## Ta₂Co/BP(001) interface
ML-DFT-r2SCAN results
interface energy: 1.2 J/m²

## NbSn₂/Cd₂SeTe(001) interface
ML-DFT-r2SCAN results
interface energy: 0.7 J/m²

## BeAu/InP(110) interface
ML-DFT-r2SCAN results
interface energy: 0.7 J/m²

## TaMoN/GaN(0001̄) interface
ML-DFT-r2SCAN results
interface energy: -0.3 J/m²

## PdGa₅/Ga₂AsP(110) interface
ML-DFT-r2SCAN results
interface energy: 0.6 J/m²

## Zr₂Si/ZnO(0001̄) interface
ML-DFT-r2SCAN results
interface energy: -4.2 J/m²

## CrB on AlAs(001)
ML-DFT-r2SCAN results
interface energy: 2.4 J/m²

## Re/3C-SiC(110) interface
ML-DFT-r2SCAN results
interface energy: 2.5 J/m²

## Ca₅Ag₃/ZnO(0001) interface
ML-DFT-r2SCAN results
interface energy: -2.8 J/m²

## ZrRu2 on SiGe(110)
ML-DFT-r2SCAN results
interface energy: 0.0 J/m²

## PdTe₂/SiGe(110) interface
ML-DFT-r2SCAN results
interface energy: 0.5 J/m²

## Ta₃B₄/AlP(001) interface
ML-DFT-r2SCAN results
interface energy: 1.7 J/m²

## HfC/AlN(0001) interface
ML-DFT-r2SCAN results
interface energy: 1.7 J/m²

## NiGe/N-terminated diamond(111) interface
ML-DFT-r2SCAN results
interface energy: 4.8 J/m²

## GdB₂/diamond(110) interface
ML-DFT-r2SCAN results
interface energy: 3.8 J/m²

## NbMoN/GaN(0001) interface
ML-DFT-r2SCAN results
interface energy: 0.0 J/m²

## Cd/AlSb(110) interface
ML-DFT-r2SCAN results
interface energy: 0.5 J/m²

## MoSi₂/Ge(001) interface
ML-DFT-r2SCAN results
interface energy: 1.9 J/m²

## V₂C/Ga₂AsSb(110) interface
ML-DFT-r2SCAN results
interface energy: 1.4 J/m²

## Zr₂Ni/Ga₂AsSb(001) interface
ML-DFT-r2SCAN results
interface energy: -0.5 J/m²

## PtIn₂/Ge(111) interface
ML-DFT-r2SCAN results
interface energy: 0.7 J/m²

## Pt2Te3 on AlN(000-1)
ML-DFT-r2SCAN results
interface energy: 2.0 J/m²

## Zr₃Au/c-BN(110) interface
ML-DFT-r2SCAN results
interface energy: 2.5 J/m²

## YIn/c-BN(110) interface
ML-DFT-r2SCAN results
interface energy: 2.4 J/m²

## Ta₃Sn/AlGaAs₂(001) interface
ML-DFT-r2SCAN results
interface energy: 0.8 J/m²

## Hf₅Ga₃/β-Ga₂O₃(001) interface
ML-DFT-r2SCAN results
interface energy: -2.0 J/m²

## PtZn/6H-SiC(0001) interface
ML-DFT-r2SCAN results
interface energy: 1.2 J/m²

## ZrCu5 on β-Ga2O3(100)
ML-DFT-r2SCAN results
interface energy: -1.1 J/m²

## Hf₂Ga₃/3C-SiC(001) interface
ML-DFT-r2SCAN results
interface energy: 2.0 J/m²

## WNi₄/Si(001) interface, with interfacial La
ML-DFT-r2SCAN results
interface energy: -0.5 J/m²

## MgPd/GaN(101̄0) interface
ML-DFT-r2SCAN results
interface energy: 1.3 J/m²

## Eu/Ga₂AsSb(001) interface
ML-DFT-r2SCAN results
interface energy: -3.2 J/m²